# Machine-learning estimates for materials that may not exist

Within ML-r2SCAN+rVV10, amorphous Si68Al14B10La8 oxide (remark: a learned potential made the glass) is found to have a density of 2.6 g/cm³. Within ML-r2SCAN+rVV10, melt-quenched amorphous Si21Al20.2O31.7N27 (remark: a learned potential made the glass) is found to have a density of 3.0 g/cm³. amorphous Si79Na21 oxide was studied in ML-r2SCAN+rVV10 (remark: a learned potential made the glass), where its density equals 2.3 g/cm³. Within ML-r2SCAN+rVV10, melt-quenched amorphous AgGeSbSe (atomic ratio Ag:Ge:Sb:Se = 8:29:25:38) (remark: a learned potential made the glass) is found to have a density of 5.5 g/cm³. a-FeTaSi (atomic ratio Fe:Ta:Si = 67:19:14) was studied in ML-DFT-r2SCAN (remark: a learned potential made the glass), where its density equals 9.7 g/cm³. a-Hf$_{0.5}$Ga$_{0.28}$Al$_{0.22}$O$_{1.75}$ was studied in ML-r2SCAN+rVV10 (remark: a learned potential made the glass), where its density equals 7.2 g/cm³. a-MoWB (atomic ratio Mo:W:B = 53:31:16) was studied in ML-DFT-r2SCAN (remark: a learned potential made the glass), where its density equals 12.6 g/cm³. amorphous Se37W28Bi21La14 oxide was studied in ML-r2SCAN+rVV10 (remark: a learned potential made the glass), where its density equals 5.9 g/cm³. Within ML-r2SCAN+rVV10, amorphous As22Sb12Ge9Se57 (remark: a learned potential made the glass) is found to have a density of 4.6 g/cm³. Within ML-r2SCAN+rVV10, melt-quenched amorphous GeAsTeS (atomic ratio Ge:As:Te:S = 40:16:22:22) (remark: a learned potential made the glass) is found to have a density of 4.6 g/cm³. melt-quenched amorphous GaGeTe (atomic ratio Ga:Ge:Te = 22:16:62) was studied in ML-r2SCAN+rVV10 (remark: a learned potential made the glass), where its density equals 5.4 g/cm³. Within ML-r2SCAN+rVV10, melt-quenched amorphous Ti28.7Hf4.7O66.7 (remark: a learned potential made the glass) is found to have a density of 4.8 g/cm³.